| formula | symmetry | case | method | heat capacity weighted anharmonic linewidth percent of frequency |
|---|---|---|---|---|
| Mn3PtS8 | R-3m | at 300 K | ML-r²SCAN+U+rVV10 | 0.48 |